Estimated by a model fitted to DFT

With surrogate r2SCAN+rVV10, we obtain for Fdd2 Y3Ge5(010) on P63/mmc Nb2GaC(0001) a work of separation W$_{sep}$ of 3.24 J m⁻².